Estimated by a model fitted to DFT

Within ML-estimated DFT-HSE06, the (Na_{i} + V_{Ga}) complex in GaN (remark: shallow levels aren't counted) is found to have a (0/−) charge transition level above the VBM of 1.07 eV.